# A fitted model's guesses for possibly hypothetical materials

1. LaYGa2Te2Se2 [Pm], La migration by the interstitial mechanism, charge: 1, path: the easiest: ML-r²SCAN on a learned potential's paths diffusion barrier 1.19 eV
2. GaSbSe [Cm, No. 8], antimony monovacancy: ML-DD-RSH-CAM (remark: further charges may be stable) trap level E_t − E_v (+1/0) 0.34 eV
3. SrLa2Nb2WO12 [C2/c]: ML-DFT (r2SCAN) bulk modulus B_0 95 GPa
4. NaHf2N3(1 3 1) surface [C2/m, No. 12]: ML-DFT (r2SCAN) surface formation energy 1.22 J/m²
5. KV(SO4)2 [C2/m, No. 12]: ML-DFT (r2SCAN) hole eff. mass 9.0 m0
6. Na2SiAs2 [P6_3/mcm, No. 193]: ML-DD-r²SCANH with spin-orbit coupling estimated bandgap energy 1.46 eV
7. Rb2BaNpS4(2 1 0) surface [P2/m, No. 10], from the bulk band edges: ML-hybrid DFT (HSE06) IP 4.70 eV
8. Bi2InCrO6 [I4/mmm, No. 139]: ML-hybrid DFT (HSE06) estimated bandgap energy 2.59 eV
9. PtTe on InGaAs2(110): ML-DFT (r2SCAN) interface energy 0.45 J/m²
10. a-Zn26.5In14Mg6O53.5: ML-DFT (r2SCAN) (remark: a learned potential made the glass) ε_s 13.3
11. crystalline MoAlN2 on amorphous Al2O3 with 2 O/nm² between them: ML-DFT (r2SCAN) (remark: a learned potential made the glass) unrelaxed interfacial separation energy per unit area 3.25 J/m²
12. NiLu–a-Al2O3 interface, interfacial oxygen 2 nm⁻²: ML-DFT (r2SCAN) (remark: a learned potential made the glass; this method failed a lab check) effective workfunction Φ_eff 3.41 eV
13. cubic Cr3B7O13Cl boracite: ML-r²SCAN+U and HSE06 static ε_r 10.4
14. amorphous As44Ge17S39: ML-r²SCAN with HSE06's shift (remark: a learned potential made the glass; this method failed a lab check) estimated Tauc-plot optical bandgap 1.43 eV
15. TeO2 (2L): ML-r²SCAN+rVV10 (remark: this method failed a lab check) work of separation W_sep 0.448 J/m²
16. KMgF3 (110) with an Al (111) overlayer: ML-r²SCAN+rVV10 (remark: this method failed a lab check) W_sep 0.50 J/m²
17. Sc2V4O9 [P2/c, No. 13]: ML-r²SCAN+U shear modulus 87 GPa
18. monolayer α-In2Se3 (tetrahedral In down) on Pd(100): ML-r²SCAN+rVV10 with HSE06 band edges (remark: this method failed a lab check) Schottky barrier to the conduction band 0.42 eV
19. Sr29La2O32 [I4/mmm, No. 139]: ML-DFT (r2SCAN) static ε_r 20.9
20. ZnS [F-43m, No. 216], phosphorus substituting for sulfur: an ML model of the study of a defect (r²SCAN+rVV10, against HSE06's band edges, with one trapped carrier's self-interaction removed) (remark: further charges may be stable) defect formation energy (DFE) with E_F at the center of the band gap, under defect-favoring growth conditions 0.60 eV
21. Nb2O5 (110) with an Au (001) overlayer: ML-r²SCAN+rVV10 with HSE06 band edges Schottky barrier to the conduction band 1.76 eV
22. Hg2Se [Cmcm, No. 63], silver substituting for mercury: an ML model of the study of a defect (r²SCAN, against HSE06's band edges, with one trapped carrier's self-interaction removed) (remark: further charges may be stable) defect formation energy (DFE) with E_F at the center of the band gap, under defect-favoring growth conditions 0.37 eV
23. CaAgPaS4 [Imma]: ML-r²SCAN+rVV10 conduction-band effective mass 7.0 m0
24. Ba3Fe3Re2CN8 [P2_1, No. 4], neutral rhenium monovacancy, rhenium chemical potential at its upper limit: ML-DFT (r2SCAN) E_form 3.57 eV
25. Sr2Ag7Pd2F13 [P4/mmm, No. 123]: ML-r²SCAN+U bulk modulus B_0 71 GPa
26. single-layer α-In2Se3 (octahedral In down) in contact with HfTe2: ML-r²SCAN+rVV10 with HSE06 band edges (remark: this method failed a lab check) Schottky barrier to the conduction band -0.16 eV
27. Ca5Bi3F [I4/mcm, No. 140], lead substituting for bismuth: ML-r²SCAN+rVV10 with HSE06 band edges (remark: further charges may be stable) trap level E_t − E_v (+1/0) 0.01 eV
28. SrCeSbP [R3m, No. 160]: ML-r²SCAN+rVV10 hole eff. mass 1.27 m0
29. tetragonal ZrO2 (101) on a tetragonal SnO2 (100) substrate, coincidence cell 2: ML-r²SCAN+rVV10 with HSE06 band edges VBO (ZrO2 − SnO2) 0.07 eV
30. GaN (0001) with a LaPt5 overlayer: ML-r²SCAN with HSE06 band edges (remark: this method failed a lab check) Schottky barrier to the conduction band 1.27 eV
31. Pa2I5Br5 [P21/c]: ML-r²SCAN+rVV10 hole eff. mass 3.7 m0
32. Na3Li6Bi4Au2(01-12) surface [R-3m, No. 166]: ML-DFT (r2SCAN) surface formation energy 0.40 J/m²